Estimates from a network trained on simulations for real and hypothetical materials (not first-principles results).

Calculations on AgMg(110)/LiGaO2(100) with ML-r2SCAN+rVV10 with HSE06 band edges yield an electron injection barrier of 1.23 eV.
Calculations on Rh(001)/LaScO3(010) with ML-r2SCAN+rVV10 with HSE06 band edges yield an electron injection barrier of 3.37 eV.
Calculations on TiN(001)/BaO(110) with ML-r2SCAN+rVV10 with HSE06 band edges yield an electron injection barrier of -0.05 eV.
With ML-r2SCAN+rVV10 with HSE06 band edges, we obtain for Zn(0001)/SrF2(110) an electron injection barrier of 3.69 eV.
With ML-r2SCAN+rVV10 with HSE06 band edges, we obtain for Zn(0001)/corundum-type Al2O3(01−12) an electron injection barrier of 3.66 eV.
With ML-r2SCAN+rVV10 with HSE06 band edges, we obtain for Mg(0001) on LaOBr(001) (matlockite structure) an electron injection barrier of 1.23 eV.
Calculations on Sb(0001)/ZnWO4(010) with ML-r2SCAN+rVV10 with HSE06 band edges yield an electron injection barrier of 0.86 eV.
Calculations on Pb(111)/Sr-terminated SrHfO3(010) with ML-r2SCAN+rVV10 with HSE06 band edges yield an electron injection barrier of 2.75 eV.
Calculations on Cd(0001)/rutile-type SiO2(100) with ML-r2SCAN+rVV10 with HSE06 band edges yield an electron injection barrier of 1.68 eV.
With ML-r2SCAN+rVV10 with HSE06 band edges, we obtain for Cu3Au(111) on WO3(010) (monoclinic tungsten trioxide structure) an electron injection barrier of 0.04 eV.
Calculations on W(110) on Si2N2O(010) (sinoite structure) with ML-r2SCAN+rVV10 with HSE06 band edges yield an electron injection barrier of 3.89 eV.
Calculations on Os(0001)/brookite-type TiO2(110) with ML-r2SCAN+rVV10 with HSE06 band edges yield an electron injection barrier of 0.59 eV.